Estimates from a network trained on simulations for possibly hypothetical materials (not calculations):

compound & symmetry & case & functional & surface energy [J/m2] \\
\hline
In2TeO6 & P321 & (30-32) slab & ML-r²SCAN & 1.4 \\
SnCrC2 & P63/mmc & (10-10) slab & ML-r²SCAN & 1.1 \\